Task: estimate the ML-DFT (r2SCAN) result for YSc2GaBi in P4/mmm.
Answer: maximum Drude plasma frequency 2.9 eV

Task: estimate the ML-r2SCAN+rVV10 with HSE06 band edges result for orthorhombic silver thioarsenate (010) covered by chalcopyrite copper aluminum ditelluride (110).
Answer: E<sub>c</sub>(CuAlTe<sub>2</sub>) - E<sub>c</sub>(Ag<sub>3</sub>AsS<sub>4</sub>) 1.3 eV

Task: estimate the ML-hybrid DFT (HSE06) result for interstitial H in Ag2GeO3 in P212121 (remark: further charges may be stable).
Answer: E<sub>c</sub> − ε(1+/0) 0.1 eV

Q: What does ML-DFT (r2SCAN) give for Ba<sub>2</sub>Pd<sub>4</sub>CuP<sub>3</sub> in P-4m2?
A: The density of states at the Fermi level is 0.51 per eV per atom.